formula & symmetry & theory & formation energy [eV/atom] \\
\hline
Au6ON3 & P1 & ML-DFT-r2SCAN & 0.24 \\